crystal	space group	system	theory	remark	result
sodium cuprate(III)	P$\bar{4}$m2, no. 115	-	ML-r2SCAN+U	-	bulk modulus B 69 GPa
stack with a mixed oxide of strontium (50%) and phosphorus (50%) between amorphous SiO$_{2}$ and amorphous HfO$_{2}$	-	-	ML-DFT-r2SCAN	a learned potential made the glass; this method failed a lab check; the HfO2 is largely crystalline	threshold voltage shift ΔV$_{th}$ -0.680 V
Na$_{2}$Sr$_{3}$Fe$_{5}$O$_{10}$ (131)	P$\bar{1}$, no. 2	-	ML-r2SCAN+U+rVV10	-	IP 3.57 eV
Fr$_{2}$SnBi$_{2}$ (010)	Ibam, no. 72	-	ML-r2SCAN+rVV10	-	specific surface energy 0.18 J m⁻²
MnP2S6	C2/m	(101) surface, from the bulk band edges	ML-DFT-HSE06	-	IP 6.51 eV
In3SbS3	Pm-3m	-	ML-DFT-r2SCAN	-	E$_{f}$ -0.45 eV/atom
film of Ga(010) on W-terminated WC(0001)	-	-	ML-r2SCAN+rVV10	this method failed a lab check	ideal work of separation 3.43 J m⁻²
Sr$_{2}$DyMoO$_{6}$	P2$_{1}$/c, no. 14	-	ML-DFT-HSE06	-	ion-clamped dielectric constant 4.47
Tl3La2AcSe6	C2/m	-	ML-r2SCAN+rVV10	-	electron effective mass m* 1.22 m₀
WSi$_{2}$(110) contact on cubic CdS(110)	-	-	ML-r2SCAN+rVV10 with HSE06 band edges	this method failed a lab check	E$_{c}$ − E$_{F}$ at the interface 0.10 eV
Hf2Zr2Os2RuPtSb4	C2	-	ML-DFT-r2SCAN	-	E$_{f}$ -0.80 eV/atom
Ca$_{2}$Ni$_{3}$CoAs$_{4}$	P$\bar{4}$m2, no. 115	-	ML-DFT-r2SCAN	-	bulk modulus B 105 GPa
stack with a mixed oxide of actinium (75%) and promethium (25%) between amorphous SiO$_{2}$ and amorphous HfO$_{2}$	-	-	ML-DFT-r2SCAN	a learned potential made the glass; this method failed a lab check; the HfO2 is largely crystalline	threshold voltage shift ΔV$_{th}$ -0.587 V
La$_{8}$ScZn$_{6}$Pt	Fmmm, no. 69	-	ML-DFT-r2SCAN	-	electrical resistivity at 300 K 131 uOhm cm
antifluorite potassium telluride	-	antimony dopant on a tellurium site	ML-DFT-HSE06	further charges may be stable	(0/1-) level relative to the valence band maximum 1.95 eV
ScNi contact to CdS(000$\bar{1}$)	-	-	ML-r2SCAN with HSE06 band edges	this method failed a lab check	E$_{c}$ − E$_{F}$ at the interface 0.11 eV
SrSnO$_{3}$/YAl$_{0.5}$Lu$_{0.5}$O$_{3}$ heterojunction, (001) orientation, at the in-plane lattice constant of LaScO$_{3}$	-	-	an ML model of a dielectric-dependent hybrid with spin–orbit coupling	this method failed a lab check	valence band lineup (SrSnO$_{3}$ measured from YAl$_{0.5}$Lu$_{0.5}$O$_{3}$) -0.95 eV
CaZnAsF	P4/nmm	-	ML-DFT-r2SCAN	-	direction-averaged coefficient of linear thermal expansion (CLTE) at 300 K 17.2 ×10⁻⁶ K⁻¹
calcium magnesium oxide	R$\bar{3}$m, no. 166	-	ML-DFT-r2SCAN	-	Tr(κ$_{L}$)/3 of the isotopically pure material at 300 K (BTE, r2SCAN functional) 14.2 W/(m K)
Sr(111) on AlF3(01−12) (rhombohedral trifluoride structure)	-	-	ML-r2SCAN+rVV10 with HSE06 band edges	-	E$_{c}$ − E$_{F}$ at the interface 1.99 eV
BiNiSe4	C2/m	-	ML-r2SCAN+rVV10	-	plasma energy ħω_p 2.91 eV
YBi$_{3}$O$_{4}$Cl$_{4}$	Pmm2, no. 25	-	ML-r2SCAN+U+rVV10	-	bulk modulus B 61 GPa
BiNi$_{2}$FeO$_{6}$	R3, no. 146	-	ML-r2SCAN+U	without LO-TO splitting	top zone-centre optical mode 607 cm-1
double perovskite Sr$_{2}$MgReO$_{6}$ (001)	-	-	ML-DFT-r2SCAN	-	vacuum work function 2.15 eV